Surrogate-model predictions

AgMg(110) on PbF2(110) (fluorite structure) / ML-estimated r2SCAN+rVV10 (remark: this method failed a lab check: a work of adhesion's change between two substrates) / work of separation 0.81 J/m²
P6/mmm YB2(11-20) on P-43m Cu3TaS4(110) / ML-estimated r2SCAN+rVV10 (remark: this method failed a lab check: work of separation) / work of separation 1.97 J/m²
Fd-3m YNi2(100) on P63/mmc Hf(10-10) / ML-estimated r2SCAN+rVV10 / work of separation 3.65 J/m²
HfO2(10-1) [P21/c]/KErTe2(10-11) [R-3m] junction / ML-estimated r2SCAN+rVV10 / work of separation 0.92 J/m²
AlTi4N3(0001) [P63/mmc]/Ca3WO6(10-1) [P21/c] junction / ML-estimated r2SCAN+rVV10 (remark: this method failed a lab check: work of separation) / work of separation 2.94 J/m²
YMg(110) [Pm-3m]/VTc(111) [Pm-3m] junction / ML-estimated r2SCAN+rVV10 / work of separation 3.3 J/m²
CuAl2(211) [I4/mcm]/Cd(0001) [P63/mmc] junction / ML-estimated r2SCAN+rVV10 / work of separation 1.42 J/m²
RuP2(010) [Pnnm]/TeO3(01-12) [R-3c] junction / ML-estimated r2SCAN+rVV10 / work of separation 3.1 J/m²
SiO2(0001) (quartz structure)–Li(110) interface / ML-estimated r2SCAN+rVV10 (remark: this method failed a lab check: a work of adhesion's change between two substrates) / work of separation 0.49 J/m²
ScNi2(100) [Fd-3m]/Ni(100) [Fm-3m] junction / ML-estimated r2SCAN+rVV10 / work of separation 4.66 J/m²
As(0001) [R-3m]/KYS2(10-14) [R-3m] junction / ML-estimated r2SCAN+rVV10 (remark: this method failed a lab check: work of separation) / work of separation 0.34 J/m²
P213 FeSi(100) on Fm-3m LiBr(100) / ML-estimated r2SCAN+rVV10 / work of separation 0.59 J/m²
Fe(110) [Im-3m]/SnO2(101) [P42/mnm] junction / ML-estimated r2SCAN+rVV10 (remark: this method failed a lab check: work of separation) / work of separation 2.92 J/m²
W(100) [Im-3m]/WTe2(001) [Pmn21] junction / ML-estimated r2SCAN+rVV10 / work of separation 1.92 J/m²
ZrGe(001) [Pnma]/CuAu(110) [P4/mmm] junction / ML-estimated r2SCAN+rVV10 / work of separation 2.44 J/m²
Fm-3m YB12(111) on R-3m Bi(0001) / ML-estimated r2SCAN+rVV10 / work of separation 1.09 J/m²
Nb5Te4(110) [I4/m]/Os(10-10) [P63/mmc] junction / ML-estimated r2SCAN+rVV10 / work of separation 2.5 J/m²
NbO(100) [Pm-3m]/Co2MnSn(111) [Fm-3m] junction / ML-estimated r2SCAN+rVV10 / work of separation 4.31 J/m²
RuAl(100) [Pm-3m]/SrS2(100) [I4/mcm] junction / ML-estimated r2SCAN+rVV10 (remark: this method failed a lab check: work of separation) / work of separation 2.83 J/m²
Fe(110) [Im-3m]/AgInSe2(103) [I-42d] junction / ML-estimated r2SCAN+rVV10 (remark: this method failed a lab check: work of separation) / work of separation 2.11 J/m²
Nb3B4(001) [Immm]/NaI(100) [Fm-3m] junction / ML-estimated r2SCAN+rVV10 (remark: this method failed a lab check: work of separation) / work of separation 0.7 J/m²
HoTl(100) [Pm-3m]/GaN(11-20) [P63mc] junction / ML-estimated r2SCAN+rVV10 (remark: this method failed a lab check: work of separation) / work of separation 3.04 J/m²
K(110) on ZnTiO3(0001) (ilmenite structure) / ML-estimated r2SCAN+rVV10 (remark: this method failed a lab check: a work of adhesion's change between two substrates) / work of separation 1.04 J/m²
NbSi2(0001) [P6222]/LiI(110) [Fm-3m] junction / ML-estimated r2SCAN+rVV10 (remark: this method failed a lab check: work of separation) / work of separation 0.71 J/m²
YPt2(111) [Fd-3m]/Yb(100) [Fm-3m] junction / ML-estimated r2SCAN+rVV10 / work of separation 3.02 J/m²
Pm-3m BaMoO3(100) on C2/m As2Te3(100) / ML-estimated r2SCAN+rVV10 (remark: this method failed a lab check: work of separation) / work of separation 0.68 J/m²
LaSe(100) [Fm-3m]/BaMg2As2(10-11) [P-3m1] junction / ML-estimated r2SCAN+rVV10 (remark: this method failed a lab check: work of separation) / work of separation 0.98 J/m²
Al(111) [Fm-3m]/BN(110) [F-43m] junction / ML-estimated r2SCAN+rVV10 (remark: this method failed a lab check: work of separation) / work of separation 1.16 J/m²
YRh2(100) [Fd-3m]/Mg(0001) [P63/mmc] junction / ML-estimated r2SCAN+rVV10 / work of separation 2.48 J/m²
Imma BaAg2(011) on P63/mmc PdTe(10-10) / ML-estimated r2SCAN+rVV10 / work of separation 1.47 J/m²
NbB(111) (CrB structure)–Pb(001) interface / ML-estimated r2SCAN+rVV10 (remark: this method has passed no lab check, and failed one on pairs that react) / work of separation 1.8 J/m²
V8N(100) [P42/mnm]/PaAs2(001) [P4/nmm] junction / ML-estimated r2SCAN+rVV10 / work of separation 3.61 J/m²